ZrPa3Ga3Sn3 [P-62m] was studied in ML-r²SCAN, where its electrical resistivity at 300 K equals 62 micro-ohm cm.
Within ML-r²SCAN+U, a MgNbO3Br(110) slab [P-1] is found to have a valence band maximum below the vacuum level of 7.65 eV.
Y3FeAlS7 [P63] was studied in ML-r²SCAN, where its average lattice thermal conductivity κ_L at room temperature without isotope scattering (Boltzmann transport equation, r2SCAN) equals 1.04 W m-1 K-1.
A neutral N vacancy defect in Gd2HfN3 [P-3m1] (N-rich) was studied in ML-r²SCAN, where its E_f equals 4.14 eV.